Estimates, from a fitted model

# ML-estimated band gap [electron volts]; ML-estimated formation enthalpy [eV/atom]
K$_{3}$LiGe$_{3}$Se$_{8}$: 2.2, -0.84
Al2HgO4: 3.6, -2.58
Li1.36O0.79Nb0.2N0.8: 3.3, -1.48
Cs4Si(AsS3)4: 2.4, -0.76
InAg1.75Sb5.35As0.4Se11: 1.0, -0.26
Rb$_{0.99}$W$_{0.01}$SAu: 2.5, -0.79
Cs$_{0.75}$Li$_{0.25}$Br: 6.8, -2.04
Sb$_{0.87}$AlAs$_{0.13}$: 1.6, -0.30
Zn$_{2}$InAgS$_{4}$: 2.3, -0.76
Cs$_{3}$Ho$_{4}$Ta$_{3}$Ge$_{7}$O$_{29}$: 4.7, -2.71
SrSiAg$_{2}$SnS$_{6}$: 2.2, -0.87
Ag$_{0.1}$Mn$_{0.9}$Te$_{9}$: 0.70, -0.09
NbCuP$_{0.2}$N$_{1.8}$: 1.3, -0.60
Yb0.9Gd0.1ClO: 4.5, -3.37
As$_{2}$Mo$_{0.94}$S$_{0.06}$O$_{6}$: 2.5, -1.59
Cd$_{0.2}$Sr$_{0.8}$O (space group Fm-3m, cubic): 3.8, -2.71
Bi0.002Te0.003Mg0.999Se0.999: 4.6, -1.51
Gd$_{6}$Na$_{6}$Sb$_{6}$RuSe$_{29}$: 1.0, -1.00
MgCdGeSe$_{4}$: 2.3, -0.77
KLaSiS$_{4}$: 3.9, -1.71
RbGeAuS$_{3}$ (space group P2$_{1}$/c, monoclinic): 2.5, -0.67
EuZnFe$_{3}$Cu$_{3}$O$_{12}$: 0.59, -1.56
Ge0.55Sn0.45O2 (space group P42/mnm): 4.0, -1.97
Zn$_{0.66}$Cd$_{0.44}$Cu$_{1.85}$Si$_{0.92}$Ge$_{0.08}$S$_{4.1}$: 2.6, -0.68